Surrogate-model predictions

Within estimated HSE06, the Ag_Cu-Zr_Cu pair in cuprite Cu2O is found to have a binding energy (positive if they attract) (Ag_Cu(0) + Zr_Cu(-1) → Ag_Cu–Zr_Cu(-1)) of 0.14 eV.
Zn at a Ga site beside Fe replacing a Ga atom in zinc-blende GaSb [F-43m] was studied in estimated HSE06, where its binding energy (positive if they attract) (between neutral defects) equals 0.02 eV.
Within ML-predicted HSE06, Se substituting for Si directly beside an extra N atom between lattice sites in zinc-blende SiGe (an ordered alloy) is found to have a binding energy (Fermi level at the valence band's top) of 0.48 eV.
Diffusing Ni interstitials carrying total charge +1 in HfO2 (polar orthorhombic) was studied in estimated r2SCAN, where its activation energy for migration equals 1.66 eV.
Bromine replacing an oxygen atom paired with sulfur on the oxygen site in Hf0.5Zr0.5O2 in hafnia's polar orthorhombic form, with Hf and Zr in alternate (001) planes was studied in surrogate HSE06, where its pair binding energy at total charge -3 equals 0.57 eV.
The Se_O-V_O pair in charge state +2 in wurtzite BeO was studied in surrogate r2SCAN, where its diffusion barrier equals 3.41 eV.
Within surrogate HSE06, substitutional As on the Hf site directly beside the P_Si substitutional defect in hafnon (HfSiO4) (remark: shallow levels aren't counted) is found to have a transition level above valence band (-4/-6) of 7.09 eV.
Within ML-predicted HSE06, one Mn atom in an interstitial position paired with a single Ca atom replacing Ti at nearest-neighbour distance in tetragonal SrTiO3 (remark: shallow levels aren't counted) is found to have a thermodynamic charge transition level (+2/+1) from the valence band of 1.25 eV.
Within ML-HSE06, the Ti_Ga-Na_i complex in hexagonal GaN is found to have a complex binding energy for total charge +2 of -0.36 eV.
Se on the S sublattice immediately neighbouring one K atom in an interstitial position in bulk 2H-MoS2 was studied in ML-predicted HSE06, where its binding energy, neutral complex from neutral partners equals -0.04 eV.
Within surrogate HSE06, a nearest-neighbor pair of a Co atom at an interstitial site and substitutional F on the O sublattice in theta-Al2O3 is found to have an energy released by the reaction F_O(+1) + Co_i(-1) → F_O–Co_i(0) of 1.59 eV.
Within estimated HSE06, a nearest-neighbor pair of Mo in place of one Si atom and Ag substituting for C in 4H-SiC (remark: shallow levels aren't counted) is found to have a 0/-1 charge-state transition energy above the VBM of 1.61 eV.
A Si vacancy next to an extra, interstitial F atom in α-quartz SiO2 [P3221] was studied in ML-HSE06 (remark: shallow levels aren't counted), where its E_C − ε(0/-1) equals 5.19 eV.
The first-neighbour pair formed by the Si-on-Zn substitution and an extra Cr atom between lattice sites in wurtzite ZnO was studied in estimated HSE06 (remark: shallow levels aren't counted), where its +2/+1 thermodynamic level below the CBM equals 0.09 eV.
Mn(i) carrying total charge +2 in CdTe (zinc-blende) was studied in ML-estimated HSE06, where its migration barrier equals 0.53 eV.
Within ML-estimated HSE06, one B atom in place of a host C atom immediately neighbouring Si on the C sublattice in C [Fd-3m] (remark: shallow levels aren't counted) is found to have a transition level above valence band (0/-1) of 1.66 eV.